Estimates for ideal, clean interfaces

P-3m1 PtS2(0001) on C2/c SrAl4O7(100) / ML-predicted r²SCAN+rVV10 / work of separation: 0.33 J m⁻²
B2 YAg(110) on a tetragonal WSi2(101) substrate / ML-predicted r²SCAN+rVV10 / work of separation: 2.96 J m⁻²
cubic PdCu3(110) on a tetragonal Nb3Si(110) substrate / ML-predicted r²SCAN+rVV10 / work of separation: 4.31 J m⁻²
D03 Fe3Al(100) on a tetragonal RbAgO(110) substrate / ML-predicted r²SCAN+rVV10 (remark: this method failed a lab check: work of separation) / work of separation: 1.4 J m⁻²